Q: What does ML-DFT-r2SCAN give for a (0001)-oriented YAg₃Se₃ surface (R3̄, rhombohedral)?
A: The ionization energy is 5.62 eV.

Q: What does an ML model of the study of adsorption in HSE06 (starting from r2SCAN+rVV10's structures) give for a (112̄0)-oriented Mn₆GeN surface (P6̄, hexagonal)?
A: The adsorption energy of O by HSE06 is -1.13 eV.

Q: What does ML-DFT-r2SCAN give for the largely disordered PbTa/amorphous HfO₂ interface, interfacial oxygen 4.5 nm⁻² (remark: a learned potential made the glass; this method failed a lab check)?
A: The effective work function is 4.16 eV.

Task: estimate the ML-r2SCAN+rVV10 result for amorphous In38Sn38Ti24 oxide (remark: a learned potential made the glass).
Answer: Young's modulus 118 GPa

Task: estimate the ML-DFT-r2SCAN result for Cu₄SeO₅ (P1̄, triclinic) (temperature: 300 K).
Answer: isotopically pure lattice thermal conductivity 2.90 W/(m K)

Q: What does ML-DFT-r2SCAN give for the (0001) surface of W5FeB18 (P3m1)?
A: The work function is 4.95 eV.

Task: estimate the ML-DFT-r2SCAN result for Si(110) with an ErPt₃ overlayer.
Answer: interface energy -0.35 J/m²

Q: What does ML-r2SCAN+rVV10 give for Nd₂USe₅ (Pnma, orthorhombic)?
A: The shear modulus is 36.9 GPa.